Learned estimates of DFT results for known or invented materials:

* monoclinic Co$_2$Zr$_3$Ga$_4$ in P2$_1$/c, No. 14, (100) slab: an ML model of the study of adsorption in HSE06 (starting from r2SCAN's structures) energy of adsorption of COOH from the Heyd–Scuseria–Ernzerhof (HSE06) functional -1.8 eV
* monoclinic Hf$_2$GeO$_6$ in C2/c, No. 15, (311) slab: ML-RPBE E$_{ads}$(H) from RPBE 0.3 eV
* hexagonal Mn$_2$GaN$_3$ in P6$_3$/mmc, No. 194, (0001) slab: ML-RPBE E$_{ads}$(H) from RPBE -0.6 eV
* orthorhombic SrSn in Cmcm, No. 63, (010) slab: ML-RPBE E$_{ads}$(H) from RPBE 0.1 eV
* trigonal ZnRu$_2$ in P-3m1, No. 164, (01-11) slab: ML-RPBE RPBE adsorption energy of OH -0.1 eV
* tetragonal Mg$_{14}$InSn in P4/mmm, No. 123, (100) slab: ML-RPBE E$_{ads}$(O) from RPBE -2.0 eV
* hexagonal Pt$_2$Ga$_3$ in P6$_3$/mmc, No. 194, (10-10) slab: ML-r²SCAN ΔE$_{ads}$(H$_2$O) at the r²SCAN level -0.6 eV
* Sc5Os4In in P4/m, (211) surface: an ML model of the study of adsorption in HSE06 (starting from r2SCAN's structures) adsorption energy E$_{ads}$ of O at the HSE06 level -2.4 eV
* La3MgO in Pm-3m, (100) surface: an ML model of the study of adsorption in HSE06+D4 (starting from r2SCAN's structures) adsorption energy of fluorine from HSE06 with the D4 dispersion correction -3.1 eV
* trigonal AlIn$_2$Fe$_{13}$Ge$_2$ in P3, No. 143, (0001) slab: ML-RPBE E$_{ads}$(H) from RPBE -0.4 eV
* cubic Mg$_3$Ge in Pm-3m, No. 221, (100) slab: ML-RPBE E$_{ads}$(H) from RPBE -0.2 eV
* monoclinic Si$_4$O$_9$ in C2/c, No. 15, (11-1) slab: ML-RPBE E$_{ads}$(H) from RPBE -0.2 eV
* monoclinic Hf$_2$Rh$_2$Sn in P2$_1$/m, No. 11, (012) slab: ML-RPBE RPBE adsorption energy of CH$_3$ 0.4 eV
* MgRh2In2 in P-3m1, (10-12) surface: an ML model of the study of adsorption in HSE06+D4 (starting from r2SCAN's structures) energy of adsorption of OH from the D4-corrected HSE06 hybrid functional -0.6 eV
* BaMg5Ge2 in Immm, (010) surface: ML-RPBE RPBE adsorption energy of COOH -1.4 eV
* hexagonal Hf$_2$ZrBe$_6$ in P6/mmm, No. 191, (10-13) slab: ML-RPBE E$_{ads}$(H) from RPBE -0.9 eV